According to ML-r²SCAN, Ba2Ca3Ir2 in C2/m has a bulk over shear modulus of 2.02.